Predictions of a model fitted to DFT for known or invented materials:

Within ML-r2SCAN, Pd$_7$Ag$_2$Sr$_3$ in R$\bar{3}$m, no. 166 is found to have a Drude plasma energy ħΩ_p of 2.84 eV.

SnIn$_2$Zn in P4/mmm, no. 123 was studied in ML-r2SCAN, where its Drude plasma energy ħΩ_p equals 9.45 eV.

Within ML-r2SCAN, AuNi$_2$Ba$_2$ in Immm, no. 71 is found to have a Drude plasma energy ħΩ_p of 3.05 eV.

Within ML-r2SCAN, Rh$_2$Pt$_2$Ga$_6$In$_5$Ca$_2$ in P6$_3$mc, no. 186 is found to have a Drude plasma energy ħΩ_p of 3.83 eV.

Tm$_5$B$_2$C$_5$ in P4/ncc, no. 130 was studied in ML-r2SCAN, where its Drude plasma energy ħΩ_p equals 2.11 eV.

Within ML-r2SCAN, Zr$_4$Sc$_9$Ge$_{11}$ in Cmmm, no. 65 is found to have a Drude plasma energy ħΩ_p of 2.07 eV.

Within ML-r2SCAN, GaIr$_2$Sr$_2$Si$_3$ in Imma, no. 74 is found to have a Drude plasma energy ħΩ_p of 3.21 eV.

Ti$_3$Ta$_{10}$Te$_3$S$_{19}$ in P2$_1$/m, no. 11 was studied in ML-r²SCAN+rVV10, where its Drude plasma energy ħΩ_p equals 1.38 eV.

Within ML-r2SCAN, Co$_3$V$_5$Ta$_3$Si$_9$ in C2/m, no. 12 is found to have a Drude plasma energy ħΩ_p of 1.86 eV.

Os$_3$Zr$_3$GeP$_2$ in P$\bar{6}$2m, no. 189 was studied in ML-r2SCAN, where its Drude plasma energy ħΩ_p equals 3.37 eV.

Within ML-r²SCAN, from the Fermi surface, TiNb3 in Fm-3m is found to have a ⟨ω$_p$⟩ of 7.12 eV.

NiCu$_2$MnCa$_2$P$_4$ in Pmma, no. 51 was studied in ML-r2SCAN, where its Drude plasma energy ħΩ_p equals 2.78 eV.

Within ML-r²SCAN, from the Fermi surface, VTi$_4$CN$_4$ in R3m, no. 160 is found to have a ⟨ω$_p$⟩ of 4.29 eV.

Within ML-r2SCAN, Ag$_2$Pd$_5$W in I4/mmm, no. 139 is found to have a Drude plasma energy ħΩ_p of 3.38 eV.

Sn$_{16}$Ag$_3$MnTe$_{12}$ in Pmmm, no. 47 was studied in ML-r²SCAN+rVV10, where its Drude plasma energy ħΩ_p equals 2.80 eV.

CuNi$_8$Fe$_2$ in C2/m, no. 12 was studied in ML-r2SCAN, where its Drude plasma energy ħΩ_p equals 5.57 eV.

Within ML-r2SCAN, ZnAu$_2$Sc$_2$ in P4/mbm, no. 127 is found to have a Drude plasma energy ħΩ_p of 4.47 eV.

Within ML-r2SCAN, Mg$_4$Rh$_2$La in I4/mmm, no. 139 is found to have a Drude plasma energy ħΩ_p of 3.89 eV.

Ni$_2$Mn$_3$Ti$_{10}$Hf$_5$ in Immm, no. 71 was studied in ML-r2SCAN, where its Drude plasma energy ħΩ_p equals 2.10 eV.

CrTm$_3$C$_3$ in Cmcm, no. 63 was studied in ML-r2SCAN, where its Drude plasma energy ħΩ_p equals 1.99 eV.

AlPtZr$_2$ in Amm2, no. 38 was studied in ML-r2SCAN, where its Drude plasma energy ħΩ_p equals 3.82 eV.

Within ML-r²SCAN+rVV10, Ba4NTe in C2/c is found to have a Drude plasma energy ħΩ_p of 1.24 eV.

Within ML-r2SCAN, Hf$_8$Ta$_3$SbIrN in Fmm2, no. 42 is found to have a Drude plasma energy ħΩ_p of 2.55 eV.

In$_6$La$_5$Ca in Cmmm, no. 65 was studied in ML-r2SCAN, where its Drude plasma energy ħΩ_p equals 2.99 eV.